Rough figures, taken from calculations and perturbed at random

When a defect pair of gallium-site iron and an interstitial hydrogen atom (Fe_Ga–H_i) in wurtzite GaN is calculated with approximate HSE, the binding energy (positive if they attract) (Fermi level at the valence band's top) is 0.63 eV.

We ran approximate HSE on a defect pair of oxygen-site nitrogen and aluminum-site yttrium (N_O–Y_Al) in sapphire (Al2O3) and found that its transition level above valence band (0/-1) is 3.28 eV.

When a defect pair of oxygen-site nitrogen and zirconium-site scandium (N_O–Sc_Zr) in monoclinic ZrO2 (P21/c) is calculated with approximate HSE (remark: N_O–Sc_Zr(+4) may not be converged), the binding energy (positive if they attract) (N_O(+5) + Sc_Zr(-1) → N_O–Sc_Zr(+4)) is 1.84 eV.

We ran approximate HSE on migration of the gallium interstitial in ordered ferroelectric Hf0.5Zr0.5O2 (+1 charge state) and found that its migration barrier (along [1 0 0]) is 1.47 eV.

We ran approximate HSE on a defect pair of oxygen-site sulfur and an interstitial fluorine atom (S_O–F_i) in m-HfO2 (remark: S_O–F_i can rearrange into a lower defect; the host may rearrange around F_i(0); F_i can rearrange into a lower defect) and found that its binding energy (positive if they attract) (between neutral defects) is 0.84 eV.

We ran approximate HSE on a defect pair of silicon-site vanadium and the carbon vacancy in 4H-SiC and found that its transition level above valence band (-1/-2) is 2.85 eV.

We ran approximate HSE on a defect pair of zinc-site lithium and the zinc vacancy (Li_Zn–V_Zn) in zinc-blende ZnSe (F-43m) (remark: Li_Zn–v_Zn can rearrange into a lower defect; the host may rearrange around v_Zn(+1)) and found that its binding energy (positive if they attract) (Fermi level at the valence band's top) is 0.71 eV.

We ran approximate HSE on indium-site beryllium (Be_In) in bixbyite In2O3 and found that its transition level above valence band (0/-1) is 1.38 eV.